ML-r2SCAN meta-GGA predicts that SrCoAl$_6$ (P4/mmm, #123) has a shear modulus of 52 GPa.
ML-r2SCAN meta-GGA gives Al$_3$Se$_{94}$Te$_3$ glass (remark: a learned potential made the glass) a static dielectric constant of 8.8.
ML-r2SCAN with HSE06's shift predicts that Ge$_{37}$Si$_{11}$Te$_{43}$S$_9$ glass (remark: a learned potential made the glass; this method failed a lab check) has a predicted Tauc gap of 0.60 eV.
an ML model of a dielectric-dependent hybrid+SOC predicts that the β-Al$_{0.25}$In$_{0.25}$Ga$_{1.5}$O$_3$/β-(Al$_x$In$_{1-x}$)$_2$O$_3$ (x = 0.75) heterojunction, (001) orientation, at the in-plane lattice constant of β-Al$_{0.5}$Ga$_{1.5}$O$_3$ (remark: this method failed a lab check) has an electron barrier from the first layer into the second of 0.78 eV.
ML-r2SCAN+rVV10 gives NaInHfF$_6$ (P-31c, #163) a predicted band gap of 4.28 eV.
ML-r2SCAN meta-GGA gives a dilute Ti solute in aluminum (Al) (Fm-3m, #225) a heat of solution from its element of -1.15 eV.
ML-r2SCAN meta-GGA gives La1 Rb1 S2 (R-3m, no. 166) (calculated at 300 K) an isotopically pure lattice thermal conductivity of 3.3 W/(m K).
ML-r2SCAN meta-GGA predicts that the (01-12) surface of LiF3 (R-3m) has an ionization energy of 9.30 eV.
ML-r2SCAN+U predicts that a neutral Vac$_\text{V}$ center in barium metavanadate (BaV$_2$O$_6$) (P-1, #2) (vanadium-rich environment) has a formation energy of 10.86 eV.
an ML model of a learned potential gives As$_{19}$Si$_{10}$Te$_{54}$Se$_{17}$ glass a density of 4.85 g/cm³.
ML-r2SCAN+rVV10 with HSE06 band edges gives a film of α-Pt$_2$Si(100) on orthorhombic BiF$_3$(101) (remark: this method failed a lab check) an electron barrier of 1.89 eV.
ML-r2SCAN+rVV10 gives vacancy-ordered double perovskite cesium zirconium iodide a hole mass of 1.04 m_e.
ML-r2SCAN+rVV10 predicts that 58.7HfO$_2$-25Ta$_2$O$_5$-16.2GeO$_2$ glass (mol%) (remark: a learned potential made the glass) has a formation energy of -3.17 eV/atom.
an ML model of the study of a defect (r2SCAN+rVV10, against HSE06's band edges) gives a N$_\text{i}$ center in ordered GaSb$_{0.25}$As$_{0.75}$ (P-43m, #215) (remark: further charges may be stable) a defect's formation energy in mid-gap, under the growth that favours it of 3.42 eV.
ML-HSE06+SOC predicts that the In$_x$Ga$_{1-x}$Sb (x = 0.0625)/In$_x$Ga$_{1-x}$As (x = 0.6875) heterojunction, (001) orientation, at the in-plane lattice constant of GaSb (remark: this method failed a lab check) has an electron barrier from the first layer into the second of -0.81 eV.
ML-r2SCAN+rVV10 gives Hg2Zn3O5 (Cmc21) a formation energy of -1.10 eV/atom.
ML-r2SCAN+rVV10 gives the (001) facet of SnNbF$_7$ (C2, #5) an ionization energy of 8.43 eV.
ML-r2SCAN meta-GGA predicts that K2H2PbO4 (P2) has a predicted band gap of 1.91 eV.
ML-r2SCAN meta-GGA predicts that the SiO$_2$/crystalline TiWN$_2$ interface (remark: a learned potential made the glass) has a unrelaxed work of separation of 1.07 J/m².
ML-r2SCAN meta-GGA gives cesium borohydride (CsBH$_4$) (Pnma, #62) a bulk modulus of 11.7 GPa.
ML-r2SCAN meta-GGA predicts that BaSrAl18Ga6O38 (I4122) has a mean electron effective mass of 0.40 m_e.
ML-HSE06+D3 gives CsTh$_2$P$_3$ (P-3m1, #164) a predicted band gap of 1.30 eV.
ML-r2SCAN+rVV10 with HSE06 band edges predicts that the orthorhombic BaCO$_3$(100)/tetragonal CuInSe$_2$(101) heterointerface, lattice match 2 has a valence offset (film less substrate) of -2.38 eV.
ML-r2SCAN+rVV10 with HSE06 band edges predicts that the Pt$_3$Sn(111)/1L-MoS$_2$ junction (remark: this method failed a lab check) has an electron barrier of 0.69 eV.